ML-HSE06 gives Y20Hf9N32 [R32] a formation energy per atom of -1.76 eV atom⁻¹.
ML-r2SCAN+U+rVV10 gives AlIrCl6 [C2] a formation energy per atom of -1.28 eV atom⁻¹.